Machine-learning estimates, not calculations

Im-3m Ir3Ge7(100) on top of P4/mmm Ba2Nb5O9(001) by surrogate r2SCAN+rVV10 → work of interfacial separation 1.45 J/m2